Estimated by a model fitted to DFT

Within estimated r2SCAN+rVV10, AgGaTe2(110) deposited on SnO2(101) is found to have an interface separation energy of 0.73 J/m².
Within estimated r2SCAN+rVV10, Fd-3m LiGa(111) on I4/mmm Y2BiO2(101) is found to have an interface separation energy of 1.29 J/m².
Within estimated r2SCAN+rVV10, I41md NbP(001) on Fm-3m Co2FeAl(100) is found to have an interface separation energy of 4.39 J/m².
Within estimated r2SCAN+rVV10, V3B2(201) deposited on AlGaAs2(001) [zincblende (100)] (remark: this method failed a lab check: work of separation) is found to have an interface separation energy of 2.23 J/m².
Within estimated r2SCAN+rVV10, P63/mmc Ru(10-10) on Fm-3m YB12(100) is found to have an interface separation energy of 4.9 J/m².
Within estimated r2SCAN+rVV10, Tl2PtCl6(100) deposited on LiOH(001) is found to have an interface separation energy of 0.23 J/m².
Within estimated r2SCAN+rVV10, Ce(001) deposited on brookite-type TiO2(110) (remark: this method failed a lab check: a work of adhesion's change between two substrates) is found to have a work of interfacial separation per unit area of 2.54 J/m².
Po(100) deposited on Lu(0001) was studied in estimated r2SCAN+rVV10, where its interface separation energy equals 2.43 J/m².
Within estimated r2SCAN+rVV10, Ta2N(0001) deposited on GaGeTe(0001) (remark: this method failed a lab check: work of separation) is found to have an interface separation energy of 1.39 J/m².
Sr2SnS4(100) deposited on Sr2GeSe4(010) was studied in estimated r2SCAN+rVV10, where its interface separation energy equals 1.1 J/m².
P42/mnm MoO2(101) on P63/mmc Hf(10-11) was studied in estimated r2SCAN+rVV10, where its interface separation energy equals 4.11 J/m².
Within estimated r2SCAN+rVV10, ZrRh3(111) deposited on AcH2(111) is found to have an interface separation energy of 2.58 J/m².